Rough figures, taken from calculations and perturbed at random.

We consider boron sitting on aluminum or gallium sites where the Al0.25Ga0.75N layer meets the underlying GaN(0001) (sheet concentration of 2.85×10¹⁴ atoms/cm²), for which the approximate r2SCAN meta-GGA E(Ga site, 5th atomic layer of GaN) − E(main interface site) is 0.12 eV.
In the approximate r2SCAN meta-GGA description of Ga in place of Ge or Si at the interface of Ge on Si(111) (1.95×10¹⁴ per cm²), the energy change on moving the impurity from the main interface site to a substitutional site in the first germanium atomic layer is about 0.0 eV.
With approximate r2SCAN meta-GGA, the energy for Ga-site substitution in the second Al0.25Ga0.75N atomic layer with respect to the main interfacial site for Cd in place of Al or Ga at the interface of Al0.25Ga0.75N on GaN(0001) (2.85×10¹⁴ per cm²) is 0.02 eV.
As for Mg incorporated on Ge or Si sites at the boundary between the Si0.5Ge0.5 layer and the underlying Si(110) (sheet concentration of 1.19×10¹⁴ atoms/cm²) (remark: another sort of site lies lower; the alloy is an ordered stand-in), the total energy with the impurity replacing Si in the first atomic layer of Si0.5Ge0.5 minus that with it at the main interface site with approximate r2SCAN meta-GGA comes out at about 0.2 eV.
The predicted total energy with the impurity replacing Ga in the first atomic layer of GaN minus that with it at the main interface site for zinc sitting on aluminum or gallium sites where the Al0.25Ga0.75N layer meets the underlying GaN(0001) (sheet concentration of 2.85×10¹⁴ atoms/cm²), using approximate HSE06 hybrid DFT, is about -0.02 eV.
If approximate r2SCAN meta-GGA is used for C incorporated on Ge or Si sites at the boundary between the Si0.5Ge0.5 layer and the underlying Si(001) (sheet concentration of 1.69×10¹⁴ atoms/cm²) (remark: the alloy is an ordered stand-in), the resulting relative energy when substituting for Si in the bulk-like region of Si (main interface site = 0) is about 0.04 eV.
What does approximate r2SCAN meta-GGA give for the energy for Ge-site substitution in the second atomic layer of Ge with respect to the main interfacial site of Se in place of Ge at the interface of GaAs on Ge(001) (1.55×10¹⁴ per cm²)? about 0.00 eV.
For the chlorine interstitial at the interface between In0.5Ga0.5P and the GaAs(001) substrate (sheet concentration of 1.56×10¹⁴ atoms/cm²), the relative energy of an interstitial in the bulk of In0.5Ga0.5P (main interface site as zero) expected from approximate HSE06 hybrid DFT is -0.11 eV.
For Tl_Ge or Tl_Si at the Ge/Si(110) interface (sheet concentration of 1.59×10¹⁴ atoms/cm²), the approximate r2SCAN meta-GGA energy for Si-site substitution in the second atomic layer of Si with respect to the main interfacial site is about 0.25 eV.
Next is Se in place of As at the interface of Al0.5Ga0.5As on GaAs(001) (1.56×10¹⁴ per cm²), where approximate r2SCAN meta-GGA puts the energy difference (As site in the 3rd atomic plane of GaAs minus main interface site) at about 0.08 eV.
We report the approximate r2SCAN meta-GGA energy change on moving the impurity from the main interface site to a substitutional site in the first silicon atomic layer for In_Ge or In_Si at the Ge/Si(111) interface (sheet concentration of 1.95×10¹⁴ atoms/cm²) as about 0.18 eV.
The energy at the As site in the seventh atomic layer of GaAs relative to the main interface site obtained with approximate r2SCAN meta-GGA for P in place of As at the interface of Al0.5Ga0.5As on GaAs(001) (1.56×10¹⁴ per cm²) is 0.05 eV.
The entry for substitutional N on the P site at the In0.5Al0.5P/In0.5Ga0.5P(001) interface (sheet concentration of 1.55×10¹⁴ atoms/cm²) records the approximate r2SCAN meta-GGA relative energy (P site in bulk-like In0.5Ga0.5P vs. main interface site) as 0.62 eV.
If approximate r2SCAN meta-GGA is used for Tl incorporated on Ge or Si sites at the boundary between the Si0.75Ge0.25 layer and the underlying Si(001) (sheet concentration of 1.69×10¹⁴ atoms/cm²) (remark: the alloy is an ordered stand-in), the resulting energy change on moving the impurity from the main interface site to a substitutional site in the first silicon atomic layer is about 0.11 eV.
Approximate r2SCAN meta-GGA predicts the relative energy when substituting for Si in the bulk-like region of Si (main interface site = 0) for N_Ge or N_Si at the interface between Si and the Si0.75Ge0.25(001) substrate (sheet concentration of 1.66×10¹⁴ atoms/cm²) (remark: another sort of site lies lower; the alloy is an ordered stand-in; a nearly equal site gives another shift) to be 0.16 eV.
For Bi in place of Ge or Si at the interface of Si on Si0.75Ge0.25(001) (1.66×10¹⁴ per cm²) (remark: the alloy is an ordered stand-in), the approximate r2SCAN meta-GGA energy difference (Ge site in the 3rd atomic plane of Si0.75Ge0.25 minus main interface site) is 0.0 eV.
